{"formula": "BaLuMgZn", "sg": "F-43m", "xc": "ML-r2SCAN", "light transmittance τv of a 10 nm layer [%]": 28.7}
{"formula": "AgSn5", "sg": "Cmmm", "xc": "ML-r2SCAN", "light transmittance τv of a 10 nm layer [%]": 12.1}
{"formula": "Nb14Sn3Bi2", "sg": "P4mm, No. 99", "xc": "ML-r2SCAN+rVV10", "light transmittance τv of a 10 nm layer [%]": 18.5}
{"formula": "Ca4TiCe3B8", "sg": "R-3m, No. 166", "xc": "ML-r2SCAN", "light transmittance τv of a 10 nm layer [%]": 37.6}
{"formula": "La3Zn2Ga", "sg": "P6/mmm, No. 191", "xc": "ML-r2SCAN", "light transmittance τv of a 10 nm layer [%]": 19.9}
{"formula": "Mg4Mn2InAl", "sg": "P-6m2, No. 187", "xc": "ML-r2SCAN", "light transmittance τv of a 10 nm layer [%]": 23.8}
{"formula": "Ru3AlLa2", "sg": "P4/mmm", "xc": "ML-r2SCAN", "light transmittance τv of a 10 nm layer [%]": 27.2}
{"formula": "CaYZn6", "sg": "P4/mmm, No. 123", "xc": "ML-r2SCAN", "light transmittance τv of a 10 nm layer [%]": 24.7}